All results below come from a machine-learned surrogate that estimates what the named method would give; none is a calculation or measurement. Some random noise has been added.

Property: interfacial work of separation; system: Rh(111) bonded to WO3(010) with B at a dose of 6.3e14 cm^-2 in between (remark: this method failed a lab check: a work of adhesion's change between two substrates); ML-estimated r2SCAN+rVV10 value: 1.5 J m-2.
If ML-estimated HSE06 is used for the As-C pair (As_La–C_O) in hexagonal lanthanum(III) oxide, the resulting pair binding energy for neutral defects (> 0 is attractive) is about 4.1 eV.
The pairing energy for neutral defects (energy released on pairing) for S_i-O_Si in zinc-blende SiGe (long-range-ordered alloy), according to ML-estimated HSE06, is 2.4 eV.
When an interface between W (bcc) and Si(001) containing a single Nb interstitial (remark: an idealized interface) is treated with ML-estimated r2SCAN, the segregation energy (best interface site versus semiconductor bulk, negative values favour pile-up) is -2.25 eV.
The value we adopt for the ML-estimated HSE06 binding energy (positive if they attract) (between neutral defects) of La on Hf's site next to Zr on Hf's site in HfO2 (Pca21) is 0.35 eV.
Q: What is the ML-estimated HSE06 total complex binding energy (summed formation energies of the neutral constituents minus that of the neutral cluster) for a vacant site bordered by one Zn and three Si in substitutional positions in Ge? A: 1.2 eV.
Going by ML-estimated r2SCAN+rVV10, the film-substrate work of separation (including relaxation, with the impurity remaining on the surface where it is more stable) for the interface between Zn(0001) and corundum-structured Al2O3(0001) containing Zr impurities at 1.3e15 cm⁻² (remark: this method failed a lab check: a work of adhesion's change between two substrates) should be 2.71 J m-2.
Density functional theory with ML-estimated r2SCAN puts the dopant segregation energy for B occupying one Ge site at an interface site in the Y2Au/Ge(001) stack (remark: an idealized interface) at -1.18 eV.
With the ML-estimated HSE06 functional, the binding energy of the complex (energy released on pairing) for neutral pair from neutral constituents for a Te atom occupying an O lattice site next to interstitial vanadium in InGaZnO$_{4}$ (#10, alloy in an ordered configuration) works out to -0.1 eV.
Property: separation energy per unit area (after relaxation, impurity kept on the side that minimizes the energy); system: the Pd(111)/La2O3(0001) stack with 13.1 N atoms per square nanometre between the layers (remark: not checked against measurements); ML-estimated r2SCAN value: about 0.0 J m-2.
For the phosphorus-scandium pair (P_Zr–Sc_i) in ordered Hf0.5Zr0.5O2 (Pc, ordered mixed crystal), ML-estimated HSE06 gives the binding energy (positive if they attract) (between neutral defects) as 3.6 eV.
Property: relaxed separation work (lower of the values for leaving the impurity on the film or on the substrate); system: Cu(111) deposited over Cl impurities at 4.4e14 cm⁻² on MgB2(10-11) (remark: not checked against measurements); ML-estimated r2SCAN value: about 0.0 J m-2.
Evaluating the binding energy of the complex (positive means attraction) for neutral pair from neutral constituents for Ge-site Ca paired with Fe at an interstitial site in zinc-blende SiGe (ordered alloy phase) with ML-estimated HSE06 gives 2.6 eV.
For the interstitial detachment energy (cost of moving the added interstitial far from the cluster, all species neutral) for one Au atom in an interstitial position added to a vacant site bordered by four Sn in substitutional positions in diamond-cubic germanium (No. 227), the ML-estimated HSE06 value is about 2.8 eV.
We consider Ba on Ga's site next to Ti on Ga's site in β-Ga2O3 (C2/m), for which the ML-estimated HSE06 binding energy Eb (neutral defects, isolated defects minus complex) is 3.24 eV.
